Values estimated by a neural network:

* SrPtGa in P213: ML-r²SCAN E_form -0.91 eV per atom
* AlAs0.5625Sb0.4375/GaAs0.75P0.25 on GaAs0.75P0.25(001): ML-HSE06 + SOC (remark: this method failed a lab check) conduction band lineup (second layer measured from the first layer) 0.29 eV
* Ba2Ag2Pt15 intermetallic in P-4m2, No. 115: ML-r²SCAN plasma energy ħω_p 3.49 eV
* a-Si0.44La0.34Al0.22O1.72: an ML model of a learned potential mass per unit volume 3.94 g/cm^3
* sodium cadmium mercury chloride (Na5Cd3Hg2Cl15) in P4/n, No. 85: ML-r2SCAN and r2SCAN+rVV10 total (electronic + ionic) dielectric constant 9.4
* CoRuAu intermetallic in P3m1, No. 156: ML-r²SCAN electron-phonon resistivity at 300 K 12.8 micro-ohm cm
* Ag5Al2Si3Y5 in Pnma, No. 62: ML-r²SCAN estimated E_g 0.00 eV
* F6FeH3 in Fm-3m, No. 225: ML-HSE06 estimated E_g 5.51 eV